# Approximate values from a learned model for real and hypothetical materials

Task: estimate the ML-r²SCAN result for spinel CdSc2S4 (calculated at 300 K).
Answer: median τ_ph (heat carriers) 38.5 ps

Q: What does ML-r²SCAN+U give for Hg2Mn6VBr18 (R-3) (at 300 K)?
A: The median τ_ph (heat carriers) is 8.7 ps.

Task: estimate the ML-r²SCAN result for BaGeWO6 (P-31c, #163) (calculated at 300 K).
Answer: median τ_ph (heat carriers) 7.4 ps

Q: What does ML-r²SCAN+rVV10 give for Sn3GeSe4 (Pm) (at 300 K)?
A: The median τ_ph (heat carriers) is 9.6 ps.

Task: estimate the ML-r²SCAN result for Na9Ce2AlAu3S11 (Imm2) (at 300 K).
Answer: median τ_ph (heat carriers) 8.0 ps

Task: estimate the ML-r²SCAN+rVV10 result for LiIn2SbTe2 (I-4m2, #119) (calculated at 300 K).
Answer: median τ_ph (heat carriers) 56 ps

Task: estimate the ML-r²SCAN result for LaAgF4 (Cm, #8) (calculated at 300 K).
Answer: median τ_ph (heat carriers) 2.61 ps

Q: What does ML-r²SCAN give for YO2 (P-1) (at 300 K)?
A: The median τ_ph (heat carriers) is 6.7 ps.

Task: estimate the ML-r²SCAN+U result for Na2CrF5 (C2/c) (at 300 K).
Answer: median τ_ph (heat carriers) 1.97 ps

Task: estimate the ML-r²SCAN result for Cd3OF4 (P2_13, #198) (calculated at 300 K).
Answer: median τ_ph (heat carriers) 11.8 ps

Q: What does ML-r²SCAN give for Cd2Fe2O5 (P-1, #2) (calculated at 300 K)?
A: The median τ_ph (heat carriers) is 10.4 ps.

Task: estimate the ML-r²SCAN result for Al6IrO12 (R-3) (at 300 K).
Answer: median τ_ph (heat carriers) 10.2 ps